* K3NaLi4Br8 (I-42d): ML-r2SCAN+rVV10 estimated band gap 5.17 eV
* FeAs4 (C2221), Al on As's site, in the growth that favours it most: ML-r2SCAN with HSE06 band edges (remark: further charges may be stable) formation energy with Fermi level in mid gap 1.28 eV
* LiRh3 (Imm2): ML-DFT-r2SCAN phonon-limited resistivity at 300 K 10.7 μΩ cm
* Ba4Au3Ge (R-3m): ML-DFT-r2SCAN estimated band gap 0.00 eV
* silicon aluminum strontium oxynitride glass (Al/(Si+Al+Sr) = 0.43, Sr/(Si+Al+Sr) = 0.14, N/(N+O) = 0.22): ML-DFT-r2SCAN (remark: a learned potential made the glass) estimated gap with tail states 3.48 eV
* NaMg3Ni3Ge4 (P-3): ML-DFT-r2SCAN bulk modulus 79 GPa
* FeCo(110)/Rb2S5(001) Schottky contact: ML-r2SCAN+rVV10 with HSE06 band edges (remark: this method failed a lab check) electron barrier 1.69 eV
* YNiSb (F-43m), temperature: 300: ML-DFT-r2SCAN mean lattice thermal conductivity with one isotope of each element at 300 K by the Boltzmann equation in r2SCAN 8.9 W/(m K)